Estimates, from a fitted model

compound | ML-estimated linear expansion coefficient [ppm/K]
Fe2N0.6435P0.0065C0.27 is 17.5
EuBr3 is 23.7
Ti2In2O7 is 9.0
GeB2AsRhO9 is 8.1
Nd5Se9 is 14.7
Mn2Os2O7 is 6.0
orthorhombic Hf3ZrO8 (Pbcn, No. 60) is 6.7
Sr3IrC3N3 is 14.8